Estimated by a model fitted to DFT

β-Ga2O3 (C2/m), Co_i interstitial beside a Si atom occupying an O site
functional: estimated HSE06
remark: shallow levels aren't counted
+1/0 thermodynamic level below the CBM: 1.15 eV

ZrSiO4 (I41/amd), I hopping via vacancies, zircon-type, on O's site, paired with a vacancy of O, charge +1
functional: ML-estimated r2SCAN
energy barrier for diffusion (excluding formation): 3.98 eV

wurtzite AlN, substitutional scandium on the aluminum sublattice beside rhenium on the aluminum site
functional: ML-estimated HSE06
binding energy for Re_Al(-1) + Sc_Al(0) → Re_Al–Sc_Al(-1): 0.34 eV

diamond cubic Si, Ag on Si's site next to interstitial F
functional: estimated HSE06
neutral complex dissociation energy: 1.47 eV

4H-SiC, one O atom in place of a host C atom with the Co interstitial as its nearest neighbour
functional: ML-HSE06
binding energy (positive if they attract) (O_C(+2) + Co_i(+1) → O_C–Co_i(+3)): -1.08 eV

zinc-blende GaAs (F-43m), K on Ga's site next to Zr on Ga's site
functional: ML-predicted HSE06
fixed-charge binding energy for K_Ga(-1) + Zr_Ga(+1) → K_Ga–Zr_Ga(0): 0.39 eV

Ru, W_Ru + V_Ru complex, hcp
functional: ML-r2SCAN
migration barrier: 2.43 eV

rutile TiO2, interstitial H, q = -1
functional: ML-HSE06
migration enthalpy: 0.7 eV

hexagonal La2O3, substitutional Lu on the La site adjacent to substitutional P on the La site
functional: estimated HSE06
binding energy (positive if they attract) (Lu_La(0) + P_La(+2) → Lu_La–P_La(+2)): 0.3 eV

rock-salt MgO, interstitial Cl next to interstitial H
functional: ML-predicted HSE06
remark: shallow levels aren't counted
transition level above valence band (+2/+1): 2.62 eV

HfZrO4 (Pc), Fe on Hf's site next to Ti on Hf's site, an ordered alloy
functional: ML-estimated HSE06
pair binding energy at total charge -4: -0.44 eV

corundum (Al2O3), one Si atom in place of a host Al atom next to Fe substituting for Al
functional: ML-estimated HSE06
binding energy (positive if they attract) (Fe_Al(+1) + Si_Al(+1) → Fe_Al–Si_Al(+2)): -0.32 eV

MoS2 (P63/mmc), interstitial P diffusion, bulk 2H, charge -1
functional: ML-r2SCAN
energy barrier for diffusion (excluding formation): 0.97 eV

ZnO (P63mc), Fe_Zn bound to a nearest-neighbour Zn vacancy [-2], wurtzite
functional: surrogate r2SCAN
migration barrier: 1.01 eV

crystalline InGaZnO4, with Ga and Zn ordered in rows, nearest-neighbour pair of a single B atom replacing Zn and the Hf_Ga substitutional defect
functional: surrogate HSE06
charge-conserving binding energy for B_Zn(+1) + Hf_Ga(+1) → B_Zn–Hf_Ga(+2): -0.04 eV

monoclinic ZrO2, complex of Re on the Zr site and Y substituting for Zr
functional: ML-HSE06
remark: shallow levels aren't counted
(0/-1) level measured from the valence band maximum: 3.9 eV

zinc-blende CdTe (F-43m), Al on the Cd sublattice immediately neighbouring Cr at an interstitial site
functional: surrogate HSE06
Fermi-level-dependent binding energy at the conduction band's bottom: 0.17 eV

β-Si3N4 (P63/m), interstitial C next to interstitial Fe
functional: surrogate HSE06
binding energy (Fermi level at the conduction band's bottom): 0.6 eV

zinc-blende InP, diffusing K interstitials in charge state +1
functional: ML-estimated r2SCAN
kinetic barrier to long-range diffusion: 1.17 eV

Y2O3 (Ia-3), substitutional Nb on the Y sublattice diffusing with a Y vacancy with charge -1, bixbyite
functional: ML-r2SCAN
migration barrier: 3.34 eV

wurtzite GaN (P63mc), complex of substitutional Zn on the Ga site and Sr on the Ga sublattice at nearest-neighbour separation
functional: ML-HSE06
binding energy of the -1 complex: 0.42 eV

baddeleyite-type HfO2, N on O's site next to Ni on Hf's site
functional: ML-HSE06
remark: shallow levels aren't counted
transition level for -3/-4 relative to the VBM: 5.48 eV

α-quartz SiO2, substitutional K on the Si site and substitutional Re on the Si site side by side
functional: ML-estimated HSE06
remark: shallow levels aren't counted
E(+1/0) − E_VBM: 1.61 eV

Cu2O (Pn-3m), W(i) in the +1 charge state, cuprite
functional: estimated r2SCAN
migration energy: 1.16 eV

bixbyite In2O3, single Re atom replacing In immediately neighbouring Ge at a site normally held by In
functional: estimated HSE06
remark: shallow levels aren't counted
CBM-referenced depth of ε(+2/+1): 0 eV

SnO, interstitially diffusing C carrying total charge +2, tetragonal
functional: surrogate r2SCAN
long-range migration barrier: 1.04 eV

2H-WSe2, Ta substituting for W as a nearest neighbour of the Mg_W substitutional defect
functional: ML-estimated HSE06
binding energy (positive if they attract) (Mg_W(-3) + Ta_W(-1) → Mg_W–Ta_W(-4)): -1.31 eV

hafnon, HfSiO4, Al atom occupying a Hf site paired with a H interstitial
functional: surrogate HSE06
reaction energy gain for Al_Hf(-1) + H_i(-1) → Al_Hf–H_i(-2): -0.51 eV

orthorhombic NiSi, La_Ni with a neighbouring V_Ni
functional: ML-predicted r2SCAN
migration enthalpy: 2.47 eV

BeO (P63mc), Ti migration by the vacancy mechanism, wurtzite, on Be's site, paired with a vacancy of Be, charge 0
functional: surrogate r2SCAN
migration barrier: 2.34 eV

GeO2 (P3121), Mn migration by the interstitial mechanism, α-quartz, charge +4
functional: estimated r2SCAN
migration energy: 0.76 eV

cubic BN, Ge at a site normally held by B with the Cr_i defect as its nearest neighbour
functional: estimated HSE06
pair binding energy at total charge -1: 2.39 eV